Machine-learning estimates, not calculations

* film of divanadium carbide (110) on thorium mononitride (110): surrogate r2SCAN+rVV10 work of separation 3.55 J/m²
* film of lead selenide (100) on cubic germanium telluride (111): surrogate r2SCAN+rVV10 work of separation 0.36 J/m²